| Compound | Space group | Case | Method | Remark | Result |
|---|---|---|---|---|---|
| Li$_{3}$Mg$_{3}$Mn$_{6}$Ni$_{10}$Te$_{14}$ | I$\bar{4}$ | - | ML-HSE06 | - | predicted E$_{g}$ 0.0 eV |
| Ni(001) on top of NiGe(011) (MnP type) | - | - | ML-r2SCAN+rVV10 | this method failed a lab check | W$_{sep}$ 3.3 J/m² |
| ZnSnN$_{2}$ | I$\bar{4}$2d | iron replacing zinc | ML-r2SCAN with HSE06 band edges | further charges may be stable | (0/+1) thermodynamic transition level above the valence band edge 1.1 eV |
| W | Im-3m | dilute Al solute | ML-r2SCAN | - | E$_{sol}$ relative to the pure solute element 0.0 eV |
| WSSe monolayer (Se side down)/NiTe$_{2}$ interface | - | - | ML-r2SCAN+rVV10 | - | unrelaxed work of separation W$_{sep}$ 0.3 J/m² |
| amorphous Ge–Bi–O (28.5 at.% Ge, 5.8 at.% Bi and 65.7 at.% O) | - | - | ML-r2SCAN | a learned potential made the glass | ε(0) 8 |
| I41/amd Mo2N(001) on Pm-3m Sr3SnO(110) | - | - | ML-r2SCAN+rVV10 | this method failed a lab check | W$_{sep}$ 1.1 J/m² |
| VAl | P4/mmm | (001) surface | ML-r2SCAN | - | work function Φ 4.1 eV |
| Ca$_{2}$Pt$_{3}$O$_{8}$(20$\bar{2}$5) surface | R$\bar{3}$m | from the bulk band edges | ML-HSE06 | - | E$_{vac}$ − E$_{VBM}$ 5.9 eV |
| MgTi$_{2}$O$_{5}$ | Cmcm | yttrium replacing magnesium, growth conditions giving the lowest defect formation energy | ML-r2SCAN with HSE06 band edges | further charges may be stable | E$_{form}$ (E$_{F}$ at midgap) -0.5 eV |
| ZnSiN2 | P-4m2 | N vacancy, in the growth that favours it most | ML-r2SCAN with HSE06 band edges | further charges may be stable | E$_{form}$ (E$_{F}$ at midgap) 2.5 eV |
| Sn(100) on GeO2(110) (rutile structure) | - | - | ML-r2SCAN+rVV10 with HSE06 band edges | - | barrier height Φ$_{Bn}$ 0.5 eV |
| Ca2NiRuO6 | P21/c | - | ML-r2SCAN+U | - | predicted E$_{g}$ 0.0 eV |
| AlP/Ge on GaAs(001) | - | - | ML-HSE06 + SOC | this method failed a lab check | barrier height for holes going from the first layer to the second layer -1.5 eV |
| HfLa$_{3}$SiN$_{2}$(131) surface | Cmcm | - | ML-r2SCAN | - | surface energy γ 1.0 J/m² |
| Ti$_{4}$Al$_{2}$Cr$_{3}$Ir$_{3}$(010) surface | P1 | - | ML-PBEsol | - | work function Φ 4.4 eV |
| BiOCl monolayer/PdBi$_{2}$ interface | - | - | ML-r2SCAN+rVV10 with HSE06 band edges | this method failed a lab check | barrier height Φ$_{Bn}$ -0.3 eV |
| Zr$_{5}$Ir$_{6}$Ga | Immm | - | ML-r2SCAN | - | E$_{form}$ -0.9 eV atom⁻¹ |
| Bi7Ge8SbS20 | P3m1 | - | ML-HSE06 | - | predicted E$_{g}$ 1.2 eV |
| RbCu$_{2}$S$_{3}$ | C2/m | - | ML-r2SCAN | - | modulus of rigidity (G) 12 GPa |
| AuTi/a-SiO$_{2}$ | - | - | ML-r2SCAN | a learned potential made the glass; this method failed a lab check | effective work function (EWF) 4.1 eV |
| B$_{16}$SbAs$_{8}$P$_{7}$ | I$\bar{4}$ | - | ML-r2SCAN | - | high-frequency relative permittivity 10 |
| CaLaIn2 | Fm-3m | neutral Ca vacancy, Ca-rich | ML-r2SCAN | - | formation energy 1.7 eV |
| Ir(110) (Fm$\bar{3}$m)/Mg$_{3}$Sb$_{2}$(10$\bar{1}$1) (P$\bar{3}$m1) stack | - | - | ML-r2SCAN+rVV10 with HSE06 band edges | this method failed a lab check | barrier height Φ$_{Bn}$ 0.1 eV |
| amorphous GeTeS (atomic ratio Ge:Te:S = 21:60:19) | - | - | ML-HSE06 | a learned potential made the glass | predicted gap without tail states 1.5 eV |
| La6PtAu5 | P4mm | - | ML-r2SCAN | - | intrinsic resistivity at 300 K 40 μΩ-cm |
| palladium containing dissolved hafnium at 400 kelvin | - | - | ML-r2SCAN | - | ΔG$_{seg}$ (bulk → GB) -0.1 eV |
| Al$_{36}$IrSi$_{23}$ | Pmm2 | - | ML-r2SCAN | - | B$_{0}$ 90 GPa |
| Ir2Mg4O9 | P-3c1 | O vacancy | ML-HSE06 | further charges may be stable | (0/+1) thermodynamic transition level above the valence band edge 0.8 eV |
| MnRu$_{3}$As$_{8}$ | P2/m | - | ML-r2SCAN | - | intrinsic resistivity at 300 K 75 μΩ-cm |
| In$_{0.25}$Al$_{0.75}$As$_{0.4375}$P$_{0.5625}$/ZnS$_{0.3125}$Te$_{0.6875}$ on Hg$_{0.6875}$Zn$_{0.3125}$Se(001) | - | - | ML-HSE06 + SOC | this method failed a lab check | barrier height for electrons going from the first layer to the second layer 0.2 eV |
| Sr$_{3}$P$_{2}$O$_{8}$(01$\bar{1}$2) (R$\bar{3}$m) covered by GaSb(110) (F$\bar{4}$3m) | - | - | ML-r2SCAN+rVV10 with HSE06 band edges | - | barrier height for holes going from the film to the substrate 3.9 eV |